crystal & space group & functional & room-temperature resistivity [micro-ohm cm] \\
\hline
TmTiGe & P4/nmm, no. 129 & ML-PBEsol & 43 \\